{"compound": "zircon (ZrSiO4)", "system": "I_O center", "method": "ML-r²SCAN", "remark": "further charges may be stable", "(0/−) CTL above the VBM [eV]": 5.36}
{"compound": "BAsO4", "space_group": "I41/amd", "system": "As_i center", "method": "ML-DD-RSH-CAM", "remark": "further charges may be stable", "(0/−) CTL above the VBM [eV]": 6.07}
{"compound": "SrZnF4", "space_group": "I41/a", "system": "O on F's site", "method": "ML-HSE06", "remark": "further charges may be stable", "(0/−) CTL above the VBM [eV]": 3.60}
{"compound": "CuAl3As2Te2", "space_group": "P-4m2", "system": "V_Cu center", "method": "ML-r²SCAN with HSE06 band edges", "remark": "further charges may be stable", "(0/−) CTL above the VBM [eV]": 0.08}
{"compound": "Ba2Mg(BO3)2", "space_group": "R-3m", "system": "S_O center", "method": "ML-r²SCAN with HSE06 band edges", "remark": "further charges may be stable", "(0/−) CTL above the VBM [eV]": 5.26}
{"compound": "NaAlIn2Se5", "space_group": "Pmma", "system": "Re_Na center", "method": "ML-r²SCAN+rVV10 with HSE06 band edges", "remark": "further charges may be stable", "(0/−) CTL above the VBM [eV]": 1.63}
{"compound": "SrIn2P2", "space_group": "P63/mmc", "system": "Ge_P center", "method": "ML-r²SCAN+rVV10 with HSE06 band edges", "remark": "further charges may be stable", "(0/−) CTL above the VBM [eV]": 0.01}
{"compound": "Cu2HgGeTe2S2", "space_group": "C2", "system": "Li_Hg center", "method": "ML-r²SCAN+rVV10 with HSE06 band edges", "remark": "further charges may be stable", "(0/−) CTL above the VBM [eV]": 0.03}
{"compound": "LiAsF6", "space_group": "R-3", "system": "Mg_As center", "method": "ML-HSE06", "remark": "further charges may be stable", "(0/−) CTL above the VBM [eV]": 2.84}
{"compound": "Y2ZnS4", "space_group": "Pnma", "system": "Li on Zn's site", "method": "ML-r²SCAN with HSE06 band edges", "remark": "further charges may be stable", "(0/−) CTL above the VBM [eV]": 0.35}
{"compound": "NaZn(CO3)(OH)", "space_group": "Pmn21", "system": "V_Na center", "method": "ML-HSE06", "remark": "further charges may be stable", "(0/−) CTL above the VBM [eV]": 0.82}
{"compound": "Cu2WS4", "space_group": "I-42m", "system": "H_i center", "method": "ML-r²SCAN+rVV10 with HSE06 band edges", "remark": "further charges may be stable", "(0/−) CTL above the VBM [eV]": 2.04}
{"compound": "Bi2P4O13", "space_group": "C2/c", "system": "As_O center", "method": "ML-DD-RSH-CAM", "remark": "further charges may be stable", "(0/−) CTL above the VBM [eV]": 4.47}
{"compound": "Li2ScAlTe4", "space_group": "I-4", "system": "N_Te center", "method": "ML-HSE06", "remark": "further charges may be stable", "(0/−) CTL above the VBM [eV]": 0.45}
{"compound": "Cu2InAlTe4", "space_group": "I-42m", "system": "Mg_Al center", "method": "ML-r²SCAN+rVV10 with HSE06 band edges", "remark": "further charges may be stable", "(0/−) CTL above the VBM [eV]": 0.03}
{"compound": "Ag2In2SeS3", "space_group": "C2", "system": "Ge on S's site", "method": "ML-HSE06", "remark": "further charges may be stable", "(0/−) CTL above the VBM [eV]": 1.18}
{"compound": "LaTaO4", "space_group": "P2/c", "system": "interstitial Ta", "method": "ML-DD-RSH-CAM", "remark": "further charges may be stable", "(0/−) CTL above the VBM [eV]": 5.62}
{"compound": "ZnGaSbTe", "space_group": "R3m", "system": "C on Sb's site", "method": "ML-HSE06", "remark": "further charges may be stable", "(0/−) CTL above the VBM [eV]": 0.02}
{"compound": "In2Ti2O7", "space_group": "C2/m", "system": "H_i center", "method": "ML-HSE06", "remark": "further charges may be stable", "(0/−) CTL above the VBM [eV]": 4.53}
{"compound": "Ca4SiN4", "space_group": "P21/c", "system": "Hg_Ca center", "method": "ML-DD-RSH-CAM", "remark": "further charges may be stable", "(0/−) CTL above the VBM [eV]": 2.21}
{"compound": "SrMgCuF6", "space_group": "P-31c", "system": "O on F's site", "method": "ML-r²SCAN with HSE06 band edges", "remark": "further charges may be stable", "(0/−) CTL above the VBM [eV]": 3.29}
{"compound": "BaLaAuTeSe2", "space_group": "Cmcm", "system": "Ge on Se's site", "method": "ML-r²SCAN+rVV10 with HSE06 band edges", "remark": "further charges may be stable", "(0/−) CTL above the VBM [eV]": 0.79}
{"compound": "BaSbO2Cl", "space_group": "Cmcm", "system": "Si_Sb center", "method": "ML-HSE06", "remark": "further charges may be stable", "(0/−) CTL above the VBM [eV]": 2.11}